Machine-learning estimates for materials that may not exist (not first-principles results):

ML-DFT (r2SCAN) run on Hf8Ag4Y [No. 139] finished: D(EF) = 0.639 per eV per atom
ML-DFT (r2SCAN) run on ZnPdCe [No. 189] finished: D(EF) = 0.98 per eV per atom
ML-DFT (r2SCAN) run on TiMnRhSn [F-43m] finished: D(EF) = 0.692 per eV per atom
ML-DFT (r2SCAN) run on Pd72GeSi23 [P1] finished: D(EF) = 0.277 per eV per atom
ML-DFT (r2SCAN) run on Ga2Co5La [No. 71] finished: D(EF) = 0.602 per eV per atom
ML-DFT (r2SCAN) run on AuAl3H3 [No. 223] finished: D(EF) = 0.162 per eV per atom
ML-DFT (r2SCAN) run on NbIrMgO6 [No. 163] finished: D(EF) = 0.178 per eV per atom
ML-DFT (r2SCAN) run on HgIn4Al3Ce5La21 [No. 123] finished: D(EF) = 1.08 per eV per atom
ML-DFT (r2SCAN) run on Zn5Co4Ti [No. 123] finished: D(EF) = 0.465 per eV per atom
ML-DFT (r2SCAN) run on Pd8NiGaSc10 [No. 123] finished: D(EF) = 0.594 per eV per atom
ML-DFT (r2SCAN) run on W8Nb4Ta5Y15 [No. 146] finished: D(EF) = 0.88 per eV per atom
ML-DFT (r2SCAN) run on Ir6Mo9Co3V2 [No. 166] finished: D(EF) = 0.648 per eV per atom
ML-DFT (r2SCAN) run on CaCo2Si2 [P4/nmm] finished: D(EF) = 0.569 per eV per atom
ML-DFT (r2SCAN) run on Au3Pt2PdNi2N6 [No. 65] finished: D(EF) = 0.260 per eV per atom
ML-DFT (r2SCAN) run on Sr3Ni3Al8 [Immm] finished: D(EF) = 0.380 per eV per atom
ML-DFT (r2SCAN) run on In9LaCa4BaGe9 [No. 127] finished: D(EF) = 0.348 per eV per atom